ML-r²SCAN+rVV10 predicts that the Td-MoTe₂/ML WSi₂N₄ contact has an unrelaxed separation energy per unit area of 0.27 J/m².
ML-r²SCAN+rVV10 predicts that amorphous Ti20Se50Te30 (remark: a learned potential made the glass) has a formation energy of -0.47 eV/atom.
ML-r2SCAN meta-GGA gives the trigonal ZrSi₂O₆ (101̄1) surface (No. 162) an ionization energy of 7.53 eV.
ML-r²SCAN+rVV10 predicts that triclinic Se₁₂H₁₅Cl₃N₄O₂Sn (No. 2) has a hole effective mass mh* of 4.4 m_e.
an ML model of the study of adsorption in HSE06 (starting from r²SCAN's structures) predicts that the cubic Sc₂Hf₂O₇ (110) surface (No. 227) has an E_ads of OH (HSE06) of 0.08 eV.
ML-HSE06+SOC predicts that the junction between ZnSSe (Se content 87.5%) and ZnMgS (Zn content 37.5%) on a (110) GaAs substrate (remark: this method failed a lab check) has a ΔEc (Zn₀.₃₇₅Mg₀.₆₂₅S relative to ZnS₀.₁₂₅Se₀.₈₇₅) of 0.33 eV.
an ML model of a dielectric-dependent hybrid+SOC gives LaGaO3/AgSbO3 on LSAT(001) (remark: this method failed a lab check) a ΔEv (LaGaO₃ relative to AgSbO₃) of -0.79 eV.
ML-r2SCAN meta-GGA gives tetragonal GdPaN₂Se (No. 107) a hole effective mass mh* of 0.69 m_e.